Estimates, from a fitted model

Table. ML-estimated band gap [electron volts].
SrEuGeSe4 is 2.0
Bi4O11Rb2Zn4 is 2.8
Hg3Bi1.96Sb0.04Se2Cl8 is 3.1
InSbTe is 0.72
Cu0.99Ag0.01BiAs2Te6 is 0.41
CsSn0.37Ge0.63Cl3 is 2.9
TlIn0.7K0.3Se2 is 1.5
Na2ZnSi0.2Ge1.8S6 is 3.1